Estimates for ideal, clean interfaces

estimated r²SCAN+rVV10 predicts that rhombohedral germanium telluride (11-20) with an arsenic triselenide (010) overlayer has a W_sep of 0.37 J/m2. estimated r²SCAN+rVV10 predicts that Ti2GaN(10-11) with a TmIn3(100) overlayer has a W_sep of 2.24 J/m2. estimated r²SCAN+rVV10 predicts that CaAg(001) with a terbium arsenide (100) overlayer has a W_sep of 1.42 J/m2. estimated r²SCAN+rVV10 gives PtAl(110) with a trinickel phosphide (110) overlayer a W_sep of 2.63 J/m2. estimated r²SCAN+rVV10 gives P63/mmc SrIn2P2(0001) on P-3m1 MgCl2(0001) a W_sep of 0.18 J/m2. estimated r²SCAN+rVV10 predicts that MgPSe3(0001) with a Bi2GeTe4(0001) overlayer has a W_sep of 0.22 J/m2. estimated r²SCAN+rVV10 gives hafnium pentatelluride (010) with a vanadium aluminum carbide (0001) overlayer a W_sep of 1.99 J/m2. estimated r²SCAN+rVV10 gives Pm-3n Nb3Ge(111) on R-3m PtCoO2(0001) a W_sep of 5.96 J/m2. estimated r²SCAN+rVV10 gives strontium pyroborate (101) with a Ca2Ga2O5(010) overlayer a W_sep of 1.03 J/m2. estimated r²SCAN+rVV10 predicts that tetrapalladium sulfide (110) with a monoclinic molybdenum dioxide (10-1) overlayer has a W_sep of 1.58 J/m2.